Estimated by a model fitted to DFT

formula, functional, remark, work of separation [J/m²]
TiAl-terminated Ti3AlC(111) (antiperovskite structure)–Rh(001) interface, ML-predicted r2SCAN+rVV10, "this method has passed no lab check, and failed one on pairs that react", 6.1
cubic YB12(110)/cubic ScB12(110), ML-predicted r2SCAN+rVV10, -, 6.33
rock-salt LiI(110)/hexagonal SrCuAs(10-10), ML-predicted r2SCAN+rVV10, -, 0.57
fcc Ni(100)/cubic Ba3SnO(110), ML-predicted r2SCAN+rVV10, -, 1.63
hexagonal VP(10-10)/pyrite-type PdSb2(100), ML-predicted r2SCAN+rVV10, -, 1.35
CaO(001) (rock salt structure)–Rh(111) interface, ML-predicted r2SCAN+rVV10, this method failed a lab check: a work of adhesion's change between two substrates, 1.17
tetragonal Zr3Ge(100)/orthorhombic ScGe(111), ML-predicted r2SCAN+rVV10, -, 2.51
α-MoGe2(101)/monoclinic Ta2Te3(20-1), ML-predicted r2SCAN+rVV10, -, 1.09
cubic BaMoO3(110)/tetragonal ScVO4(101), ML-predicted r2SCAN+rVV10, this method failed a lab check: work of separation, 1.37
YF3(010) (β-YF3 structure)–Ir(001) interface, ML-predicted r2SCAN+rVV10, this method failed a lab check: a work of adhesion's change between two substrates, 0.48
tetragonal PbTiO3(100)/orthorhombic PdF4(100), ML-predicted r2SCAN+rVV10, -, 1.55
hexagonal SrPd5(0001)/hexagonal BaNiO3(10-10), ML-predicted r2SCAN+rVV10, this method failed a lab check: work of separation, 1.12
monoclinic Co2Al9(001)/rhombohedral RbNdO2(0001), ML-predicted r2SCAN+rVV10, this method failed a lab check: work of separation, 0.39
tetragonal W2B(211)/hexagonal Hf5Al3N(10-10), ML-predicted r2SCAN+rVV10, -, 4.34
I4/mmm TiAl3(101) on P4/nmm CaHCl(001), ML-predicted r2SCAN+rVV10, this method failed a lab check: work of separation, 0.29
hexagonal Ni3N(10-11)/tetragonal CoSn2(101), ML-predicted r2SCAN+rVV10, -, 3.4
I4/mcm Ir3Si(110) on P-3m1 BaMg2As2(0001), ML-predicted r2SCAN+rVV10, this method failed a lab check: work of separation, 2.84
hexagonal ZrB2(0001)/trigonal HfSe2(0001), ML-predicted r2SCAN+rVV10, this method failed a lab check: work of separation, 1.89
P63/mmc TiSe(10-10) on P63/mmc Os(10-10), ML-predicted r2SCAN+rVV10, -, 3.24
NiAs-type RhTe(10-11)/orthorhombic Rb2Se3(110), ML-predicted r2SCAN+rVV10, this method failed a lab check: work of separation, 0.8
tetragonal Sn(100)/orthorhombic Y3Ge4(001), ML-predicted r2SCAN+rVV10, -, 1.37
Sb(0001) on Ta2C(01−12) (anti-CdI2 structure), ML-predicted r2SCAN+rVV10, "this method has passed no lab check, and failed one on pairs that react", 2.27
bcc Nb(110)/bcc Na(110), ML-predicted r2SCAN+rVV10, -, 1.19
cubic LaPt2(111)/antifluorite Na2O(110), ML-predicted r2SCAN+rVV10, this method failed a lab check: work of separation, 1.56